Machine-learning estimates, not calculations

{"compound": "tetragonal CdSnAs2(110) grown on rhombohedral GeTe(11-20)", "method": "ML-r2SCAN+rVV10", "ideal work of separation [J m-2]": 0.83}
{"compound": "orthorhombic RuAs2(101) grown on cubic ScNiBi(100)", "method": "ML-r2SCAN+rVV10", "ideal work of separation [J m-2]": 2.48}
{"compound": "orthorhombic Mg2SiO4(100) grown on trigonal SrMg2Sb2(10-11)", "method": "ML-r2SCAN+rVV10", "ideal work of separation [J m-2]": 0.89}
{"compound": "CuZn(110) on top of BaF2(110) (fluorite type)", "method": "ML-r2SCAN+rVV10", "remark": "this method failed a lab check: a work of adhesion's change between two substrates", "ideal work of separation [J m-2]": 0.38}
{"compound": "face-centered cubic Al(111) grown on hexagonal NiSb(10-11)", "method": "ML-r2SCAN+rVV10", "ideal work of separation [J m-2]": 2.45}
{"compound": "hexagonal WC(11-20) grown on hexagonal Pt2B(0001)", "method": "ML-r2SCAN+rVV10", "ideal work of separation [J m-2]": 4.36}
{"compound": "Ce(001) on top of OsB2(210) (ruthenium diboride type)", "method": "ML-r2SCAN+rVV10", "remark": "this method has passed no lab check, and failed one on pairs that react", "ideal work of separation [J m-2]": 3.8}
{"compound": "Ca(001) on top of Ga-terminated Ti2GaC(0001) (211 MAX type)", "method": "ML-r2SCAN+rVV10", "remark": "this method has passed no lab check, and failed one on pairs that react", "ideal work of separation [J m-2]": 1.94}
{"compound": "cubic Yb(111) grown on orthorhombic Nb2B3(111)", "method": "ML-r2SCAN+rVV10", "ideal work of separation [J m-2]": 2.64}
{"compound": "orthorhombic BaCl2(100) grown on cubic CsPbF3(100)", "method": "ML-r2SCAN+rVV10", "ideal work of separation [J m-2]": 0.42}
{"compound": "cubic LaPb3(111) grown on hexagonal close-packed Lu(10-11)", "method": "ML-r2SCAN+rVV10", "ideal work of separation [J m-2]": 2.24}
{"compound": "P213 PtAl(111) on P63/mmc BN(0001)", "method": "ML-r2SCAN+rVV10", "remark": "this method failed a lab check: work of separation", "ideal work of separation [J m-2]": 0.58}